Machine-learning estimates, not calculations

crystal & space group & system & theory & remark & result \\
\hline
In0.5Ga0.5As, with In and Ga in alternate (001) planes (the real alloy is mostly random) & - & interstitial N as a nearest neighbour of Mg at a site normally held by Ga & ML-estimated HSE06 & - & pair binding energy (Mg_Ga(-1) + N_i(+1) → Mg_Ga–N_i(0)) 0.75 eV \\
wurtzite GaN & P63mc & one O atom in place of a host N atom as a nearest neighbour of one Ag atom in place of a host Ga atom & surrogate HSE06 & - & binding energy, neutral complex from neutral partners 3.46 eV \\
monoclinic HfO2 & - & As_O-O_Hf pair & ML-estimated HSE06 & shallow levels aren't counted & thermodynamic +5/+3 level above the valence band 1.39 eV \\
B3 AlAs & - & Br on As's site next to Nb on Al's site & ML-HSE06 & shallow levels aren't counted & transition level for +1/0 relative to the VBM 1.54 eV \\
Al2O3 & C2/m & interstitial Lu diffusion, θ-phase, charge +3 & estimated HSE06 & - & migration barrier 1.6 eV \\
alpha-quartz SiO2 & - & substitutional B on the Si sublattice next to a Si vacancy & ML-HSE06 & - & binding energy of the complex formed via B_Si(0) + v_Si(0) → B_Si–v_Si(0) 1.58 eV \\
diamond-cubic Ge & Fd-3m & C substituting for Ge directly beside F on the Ge sublattice & ML-predicted HSE06 & - & binding energy (Fermi level at the valence band's top) 0.73 eV \\
baddeleyite (ZrO2) & - & Zn replacing a Zr atom next to a Zr vacancy & ML-estimated HSE06 & - & charge-conserving binding energy for Zn_Zr(-2) + v_Zr(-4) → Zn_Zr–v_Zr(-6) -0.98 eV \\
cassiterite (SnO2) & - & In on Sn's site next to La on Sn's site & estimated HSE06 & - & neutral complex dissociation energy 0.77 eV \\
Co & - & vacancy-mediated B_Co (V_Co partner), hcp & ML-estimated r2SCAN & - & migration enthalpy 0.85 eV \\
bulk 2H-WS2 & - & 1NN complex of an interstitial H atom with the Cd-on-W substitution & ML-estimated HSE06 & - & binding energy (positive if they attract) (Cd_W(-1) + H_i(+1) → Cd_W–H_i(0)) 1.14 eV \\
InGaZnO4 & P2/m & F atom at an interstitial site beside a P_Ga substitution, an ordered alloy & ML-estimated HSE06 & shallow levels aren't counted & +2/+1 transition level relative to the CBM (downward) 2.81 eV \\
anatase TiO2 & - & silicon substituting for oxygen beside fluorine substituting for oxygen & ML-predicted HSE06 & - & complex binding energy for total charge -1 0.36 eV \\
wurtzite BeO & - & nearest-neighbor pair of a Li_Be substitution and chlorine on the oxygen site & ML-predicted HSE06 & shallow levels aren't counted & transition level for +1/0 relative to the VBM 1.06 eV \\
AlN & P63mc & migration of interstitial Ag, wurtzite, charge 0 & ML-HSE06 & - & migration barrier 0.68 eV \\
3C-SiC & F-43m & As on Si's site next to O on C's site & surrogate HSE06 & shallow levels aren't counted & transition level for +2/+1 relative to the VBM 0.58 eV \\